Estimates, from a fitted model

Columns: ML-estimated elastic constant C12 [GPa]; ML-estimated bulk modulus K [GPa]
Ti5Al2Si [I4/mcm]: 78 122
K2Ca2Se3O12: 23.3 35.6
Dy2Zr2O7: 105 169
Ce0.1Cr0.9: 93 151
Al0.8Co6.28Fe0.04Ti0.88: 138 178
LiBrO3: 19.1 30.4
Ag3OCl0.17I0.83: 48.3 52
Mg0.7Ag0.3Zn2: 51 67
Ca0.95Fe0.05O: 58 118
Co3Cu: 150 169
CsCdH3: 12.3 14.7
Cu0.99Ga0.01: 123 140
NiAs0.98Ge0.02: 108 121
Tl0.8In0.2: 33.8 32.2
Rh0.8Si0.2: 202 246
Cs2AgBiF6: 34.8 43.8
MoNbAu: 177 211
K5TlO4: 25.4 37.5
FeO1.8893S0.0787: 139 181
Rb2SeBr6: 11.9 16.1
Zr3Zn2Ge3P2O19: 109 144
Ti0.45Ho0.55O1.893: 123 199
Na8PtS6: 20.8 31.3
Ni2.43Fe0.47Ca0.12Al1.98Si3O11.04S0.96: 114 157